A fitted model's guesses.

When CaSc₂ [I4/mmm] is calculated with ML-r2SCAN, from the Fermi surface, the average plasma frequency ω_p is 2.35 eV.

When In₂Cu₃SbSe₄S [Pnma] is calculated with ML-r2SCAN+rVV10, the bulk modulus is 59 GPa.

We ran ML-hybrid DFT (HSE06) on O-site N (NO) in K₂Pb(SO₄)₂ [R3̄m] (remark: further charges may be stable) and found that its (0/1-) CTL above the VBM is 2.05 eV.

When Li₃Er₄AgGe₄ [P6̄2m] is calculated with ML-DFT (r2SCAN), the modulus of rigidity (G) is 56 GPa.

We ran ML-r2SCAN+rVV10 on In₃Zn₄Sb [R3̄m] and found that its modulus of rigidity (G) is 13.0 GPa.

We ran ML-HSE06 + spin-orbit coupling on an InGaAs (In content 12.5%)/InAlAs (In content 6.25%) heterostructure, pseudomorphic on InP(001) (remark: this method failed a lab check) and found that its band offset CBM(In₀.₀₆₂₅Al₀.₉₃₇₅As) − CBM(In₀.₁₂₅Ga₀.₈₇₅As) is 0.54 eV.

We ran ML-hybrid DFT (HSE06) on K₂Na₂Zr₂Si₃O₁₂ [R3̄c] and found that its predicted energy band gap is 6.00 eV.

We ran ML-DFT (r2SCAN) on the (01-12) surface of Ti2Ta [P-3m1] and found that its surface energy γ is 2.15 J m-2.

We ran ML-r2SCAN+rVV10 with HSE06 band edges on the NiSi₂(110)–single-layer BiOCl interface (remark: this method failed a lab check) and found that its n-type Schottky barrier is -0.07 eV.

When SnSb₂Te₄ (2L) is calculated with ML-r2SCAN+rVV10 (remark: this method failed a lab check), the work of separation is 0.326 J m-2.

We ran ML-DFT (r2SCAN) on As in dilute solid solution in Cu and found that its ΔH_sol (elemental solute reference) is 0.36 eV.

When an In-on-Ir antisite (InIr) in In₂IrO₆ [P321] is calculated with ML-DD-RSH-CAM (remark: further charges may be stable), the (1+/0) CTL above the VBM is 0.92 eV.